Surrogate-model predictions for real and hypothetical materials (not calculations).

We ran ML-RPBE on the (100) surface of Ti (Pm-3n) and found that its adsorption energy of N by RPBE is -3.44 eV.
When the (0001) surface of Sr3As (R-3m, rhombohedral) is calculated with an ML model of the study of adsorption in HSE06 (starting from r2SCAN's structures), the adsorption energy of S by HSE06 is -2.81 eV.
We ran ML-r²SCAN on the (010) surface of AlB8 (P-1, triclinic) and found that its adsorption energy of F by r2SCAN is -2.37 eV.
When the (110) surface of ErFe2B6 (Pmn21, orthorhombic) is calculated with ML-RPBE, the adsorption energy of OH by RPBE is -1.38 eV.
We ran ML-RPBE on the (10-11) surface of Ba2CuSi3Mo12 (R3m, rhombohedral) and found that its adsorption energy of H by RPBE is -0.71 eV.
We ran ML-RPBE on the (011) surface of IrZn (Pnma, orthorhombic) and found that its adsorption energy of COOH by RPBE is -0.96 eV.
When the (221) surface of Fe5Pd3 (Cmmm, orthorhombic) is calculated with an ML model of the study of adsorption in HSE06+D4 (starting from r2SCAN's structures), the adsorption energy of H by HSE06+D4 is -0.80 eV.
When the (21-31) surface of Y2Pd5Au12 (R-3m, rhombohedral) is calculated with an ML model of the study of adsorption in HSE06 (starting from r2SCAN's structures), the adsorption energy of H by HSE06 is -0.42 eV.